Output of a DFT surrogate (not calculations)

We ran ML-r2SCAN on Pt and Cu on each other's sites in Li6Pt2Cu in P6/mmm (charge: 0) and found that its formation energy of a pair of neighbouring anti-site defects is 0.6 eV.
We ran ML-r2SCAN on the Ta–Ir exchange defect in Ta3IrO9 in P6_3 (charge: 0) and found that its formation energy of a pair of neighbouring anti-site defects is 0.2 eV.
We ran ML-r2SCAN on the Cs–Y exchange defect in BeYCsF6 in P2_1/m (charge: 0) and found that its formation energy of a pair of neighbouring anti-site defects is 2.9 eV.
We ran ML-r2SCAN on the Lu–Al exchange defect in lutetium orthoaluminate in Ia-3 (charge: 0) and found that its formation energy of a pair of neighbouring anti-site defects is 2.3 eV.
We ran ML-r2SCAN on the Mo–Cr exchange defect in Cr3Mo2B2 in C2/m (charge: 0) and found that its formation energy of a pair of neighbouring anti-site defects is 0.2 eV.
We ran ML-r2SCAN on the In–As exchange defect in In7As7RuN2 in P-3m1 (charge: 0) and found that its formation energy of a pair of neighbouring anti-site defects is 1.1 eV.
We ran ML-r2SCAN on the Cu–Sb exchange defect in Cu2GeSb in P-6m2 (charge: 0) and found that its formation energy of a pair of neighbouring anti-site defects is 1.4 eV.
When the Hg–Mg exchange defect in MgHg3S4 in P-43m (charge: 0) is calculated with ML-r2SCAN, the formation energy of a pair of neighbouring anti-site defects is 0.0 eV.